# Machine-learning estimates for real and hypothetical materials (not calculations)

formula	space group	system	method	remark	result
BaMg6N6Sr2	P-31m	-	ML-HSE06	-	estimated band gap 2.55 eV
BaO5SiTi	C2/c	point defect v_{Ba}, at the allowed chemical potentials that minimize its formation energy	ML-r2SCAN with HSE06 band edges	further charges may be stable	formation energy with Fermi level in mid gap 1.79 eV
1L WS2 covered by a-Be0.7Y0.3O1.15	-	-	ML-r2SCAN with hybrid band edges	a learned potential made the glass; this method failed a lab check	electron barrier 3.30 eV
CaTiO3/NaTaO3 heterojunction, coherently strained to (001)-oriented La0.5Bi0.5Al0.25In0.75O3	-	-	an ML model of a dielectric-dependent hybrid with spin–orbit coupling	this method failed a lab check	electron barrier from the first layer into the second 0.17 eV
CaF6Mg2	R3m	-	ML-r2SCAN+rVV10	-	shear modulus 37.5 GPa
RuLu/a-HfO2, with 2 O/nm² at the interface	-	-	ML-r²SCAN	a learned potential made the glass	unrelaxed work of separation 3.91 J/m²
a-(SiO2)0.773(Al2O3)0.16(Na2O)0.067	-	-	ML-r2SCAN with HSE06's shift	a learned potential made the glass; this method failed a lab check	estimated Tauc gap 6.61 eV
LaO6Sc3	P21/m	La diffusion via vacancies, ion charge: 3, path: the easiest	ML-HSE06 on a learned potential's paths	-	migration barrier 2.12 eV